| Crystal | Theory | Remark | Conduction band offset (second layer relative to the first layer) [eV] |
|---|---|---|---|
| Ge0.875Sn0.125/Si0.59375Ge0.40625 on Ge0.875Sn0.125(001) | ML-HSE06+SOC | this method failed a lab check | -0.26 |
| Al0.0625Ga0.9375Sb/AlAs0.125Sb0.875 on InAs(001) | ML-HSE06+SOC | this method failed a lab check | 0.33 |
| AlP1−xSbx (x = 0.1875)/In0.3125Ga0.6875As0.75P0.25 interface, strained to InP (001) | ML-HSE06+SOC | this method failed a lab check | -0.14 |
| Al0.75Ga0.25As0.5625P0.4375/InxAl1−xAs (x = 0.25) interface, strained to In0.375Al0.625As (001) | ML-HSE06+SOC | this method failed a lab check | 0.32 |
| InxGa1−xAs (x = 0.75)/AlAs1−xSbx (x = 0.5625) interface, strained to GaSb (110) | ML-HSE06+SOC | this method failed a lab check | 1.30 |
| ZnS0.5Te0.5/GaSb on Si0.75Ge0.25(001) | ML-HSE06+SOC | this method failed a lab check | -0.22 |
| AlxGa1−xAs (x = 0.8125)/AlP interface, strained to GaAs (110) | ML-HSE06+SOC | this method failed a lab check | -0.40 |
| Hg0.3125Mg0.6875S0.5Te0.5/InAs interface, strained to InP (001) | ML-HSE06+SOC | this method failed a lab check | -0.68 |
| Si1−xGex (x = 0.0625)/Si1−xGex (x = 0.78125) interface, strained to Ge (001) | ML-HSE06+SOC | this method failed a lab check | 0.69 |
| Si1−xGex (x = 0.9375)/Ge interface, strained to Si (001) | ML-HSE06+SOC | this method failed a lab check | 0.03 |
| CdTe/In0.75Ga0.25As0.625P0.375 interface, strained to MgTe (001) | ML-HSE06+SOC | this method failed a lab check | -0.97 |
| InxGa1−xAs (x = 0.125)/Al0.625Ga0.375As0.1875Sb0.8125 interface, strained to GaSb (110) | ML-HSE06+SOC | this method failed a lab check | 1.39 |
| Ge1−xSnx (x = 0.09375)/Si0.625Ge0.34375Sn0.03125 interface, strained to Si0.21875Ge0.78125 (001) | ML-HSE06+SOC | this method failed a lab check | -0.30 |
| In0.3125Al0.6875As0.8125Sb0.1875/InAs1−xPx (x = 0.1875) interface, strained to InP (110) | ML-HSE06+SOC | this method failed a lab check | -0.80 |
| ZnO/In0.3125Al0.4375Ga0.25N on Mg0.375Zn0.625O(0001) | ML-HSE06+SOC | this method failed a lab check | -0.03 |
| GaN/Mg0.375Zn0.625O on GaN(10−10) | ML-HSE06+SOC | this method failed a lab check | 0.11 |
| MgS0.125Te0.875/Zn0.1875Cd0.6875Mg0.125Te on ZnTe(001) | ML-HSE06+SOC | this method failed a lab check | -0.63 |
| Ge/CdS1−xSex (x = 0.1875) interface, strained to Si0.375Ge0.625 (001) | ML-HSE06+SOC | this method failed a lab check | -0.58 |
| In0.5Al0.4375Ga0.0625As/Hg0.125Cd0.875S0.4375Se0.5625 on InP(110) | ML-HSE06+SOC | this method failed a lab check | -0.58 |
| Ge/In0.3125Al0.25Ga0.4375P interface, strained to GaAs (001) | ML-HSE06+SOC | this method failed a lab check | 0.16 |
| Zn0.125Cd0.875S0.125Se0.875/In0.3125Al0.6875As0.4375P0.5625 interface, strained to InP (001) | ML-HSE06+SOC | this method failed a lab check | 0.71 |
| GaP1−xSbx (x = 0.3125)/InxGa1−xP (x = 0.125) interface, strained to AlAs0.8125P0.1875 (110) | ML-HSE06+SOC | this method failed a lab check | -0.07 |
| Al0.375Ga0.625As/In0.375Ga0.625As on InP(001) | ML-HSE06+SOC | this method failed a lab check | -0.55 |
| In0.1875Al0.125Ga0.6875As/Al0.375Ga0.625As0.5P0.5 on GaAs(110) | ML-HSE06+SOC | this method failed a lab check | 0.29 |